Approximate values from a learned model (not calculations)

According to ML-r²SCAN+U+rVV10 shifted to the HSE06 gap, Cs2PoCl4F2 (P21/c, monoclinic) has a photon energy hν at the 1 per micron onset of direct absorption of 4.55 eV.
According to ML-r²SCAN+rVV10 shifted to the HSE06 gap, BaIn2As2 (P21/m, monoclinic) has a photon energy hν at the 1 per micron onset of direct absorption of 0.96 eV.
At the ML-r²SCAN+rVV10 shifted to the HSE06 gap level, C7H5MgNO5 (P21/c, monoclinic) shows a photon energy hν at the 1 per micron onset of direct absorption of 4.67 eV.
According to ML-r²SCAN shifted to the HSE06 gap, Zr2NiRuSb2 (I-42d, tetragonal) has a photon energy hν at the 1 per micron onset of direct absorption of 1.56 eV.
At the ML-r²SCAN shifted to the HSE06 gap level, Li2CuMgF6 (P21/c, monoclinic) shows a photon energy hν at the 1 per micron onset of direct absorption of 5.01 eV.
At the ML-r²SCAN shifted to the HSE06 gap level, Cs2Cr4S13 (Pm) shows a photon energy hν at the 1 per micron onset of direct absorption of 1.96 eV.
At the ML-r²SCAN+rVV10 shifted to the HSE06 gap level, BeIn2Se4 (R-3m, rhombohedral) shows a photon energy hν at the 1 per micron onset of direct absorption of 1.64 eV.
According to ML-r²SCAN shifted to the HSE06 gap, K3PuF7 (P1) has a photon energy hν at the 1 per micron onset of direct absorption of 5.72 eV.
According to ML-r²SCAN shifted to the HSE06 gap, Ba7BeSn12O32 (Cm) has a photon energy hν at the 1 per micron onset of direct absorption of 4.23 eV.
According to ML-r²SCAN+U shifted to the HSE06 gap, CuVSbO6 (P-31c, trigonal) has a photon energy hν at the 1 per micron onset of direct absorption of 2.71 eV.
According to ML-r²SCAN shifted to the HSE06 gap, Na2OsF7 (Pnma, orthorhombic) has a photon energy hν at the 1 per micron onset of direct absorption of 3.75 eV.
At the ML-r²SCAN+rVV10 shifted to the HSE06 gap level, C14H26Cl8Ag2N4O2 (P-1, triclinic) shows a photon energy hν at the 1 per micron onset of direct absorption of 4.21 eV.
According to ML-r²SCAN+rVV10 shifted to the HSE06 gap, Cs2SnAs2 (Cm) has a photon energy hν at the 1 per micron onset of direct absorption of 1.72 eV.
According to ML-r²SCAN shifted to the HSE06 gap + SOC, Y4Ag9Bi6SbSe21 (C2/m, monoclinic) has a photon energy hν at the 1 per micron onset of direct absorption of 1.06 eV.
At the ML-r²SCAN shifted to the HSE06 gap level, FrKSeF6 (P-1, triclinic) shows a photon energy hν at the 1 per micron onset of direct absorption of 5.92 eV.
According to ML-r²SCAN shifted to the HSE06 gap + SOC, At2Br (C2, monoclinic) has a photon energy hν at the 1 per micron onset of direct absorption of 1.46 eV.